Formula & Theory & Specific interfacial energy [J/m2] \\
\hline
PtSn4/CdS (000-1) interface & ML-r²SCAN & 0.53 \\